Predictions of a model fitted to DFT for real and hypothetical materials

With ML-r2SCAN+U, we obtain for CrInTeO₆ in #163 a formation energy per atom of -1.79 eV/atom.

With ML-HSE06, we obtain for Cl at the O position in MgSeO₄ in #63 (remark: further charges may be stable) an E(+/0) - E_VBM of 2.79 eV.

With ML-r2SCAN, we obtain for Co₂Au₂Tb in #129 a plasma energy ħω_p of 3.28 eV.

With ML-r2SCAN, we obtain for Ta₂HfN₂ in #166 an intrinsic resistivity at 300 K of 23.6 μΩ cm.

Calculations on the Mo(110)–single-layer phosphorene interface with ML-r2SCAN+rVV10 with HSE06 band edges (remark: this method failed a lab check) yield an n-type Schottky barrier of 0.61 eV.

With ML-r2SCAN with HSE06's shift, we obtain for glassy GeSbSeS (atomic ratio Ge:Sb:Se:S = 33:19:13:35) (remark: a learned potential made the glass; this method failed a lab check) an estimated optical band gap (Tauc) of 0.87 eV.

With ML-r2SCAN, we obtain for Cu₂Pt₄MgTi in #148 a compression modulus of 195 GPa.

With ML-r2SCAN, we obtain for Ni₄Be₆Ge₅ in #81 a compression modulus of 134 GPa.